Estimates, from a fitted model

Table. ML-estimated thermal conductivity [W/(m K)].
MgZn4Sn2Sb4As2: 1.46
Nb6Sn2Pd3SeS21: 4.34
ScAlSb: 25.3
AuYO2: 7.4
Zn0.8064Ba0.0336Be0.04Mg0.12Se: 2.36
K3VSe4: 0.87
Ba0.65Sr0.35F2: 3.15
NdRbCu2S3: 0.88
Eu3Ge2Te6: 0.97
Re3S4Cl: 2.32
CaHo2O4 (Pnma): 2.31
ZnGeAs1.8Sb0.2: 5.3
Rb2LiMnCl5: 0.93
lutetium gallium garnet: 7.4
LiY0.97Er0.03F4: 5.3
CuCr1.46Si0.54S4: 1.31